Surrogate-model predictions

## lithium(110)/lead(II) oxide (001)
ML-predicted r2SCAN+rVV10 results
remark: this method failed a lab check: a work of adhesion's change between two substrates
work of separation: 0.47 J/m²